Machine-learning estimates, not calculations

Crystal & Theory & Remark & Work of separation (WoS) [J/m^2] \\
\hline
P21/c Co2Al9(001) on Fm-3m MgSe(100) & ML-r2SCAN+rVV10 & this method failed a lab check: work of separation & 0.81 \\
film of rhombohedral BaSiF6(10-10) on cubic ScN(100) & ML-r2SCAN+rVV10 & - & 0.51 \\